# Neural-network predictions for known or invented materials (not simulated directly)

At the ML-r2SCAN level, non-crystalline La25.8Zr15.1O39.6N19.5 (remark: a learned potential made the glass) shows a static relative permittivity εr of 27.2.
At the ML-r2SCAN level, non-crystalline Al22La21.2O40.9N15.9 (remark: a learned potential made the glass) shows a static relative permittivity εr of 18.9.
According to ML-r2SCAN, non-crystalline Sn-Zn-Ge-Si-O (cation ratio Sn:Zn:Ge:Si = 67:14:11:8) (remark: a learned potential made the glass) has a static relative permittivity εr of 13.2.
According to ML-r2SCAN, non-crystalline germanium-tellurium-selenium (13 at.% Ge, 27 at.% Te and 60 at.% Se) (remark: a learned potential made the glass) has a static relative permittivity εr of 14.4.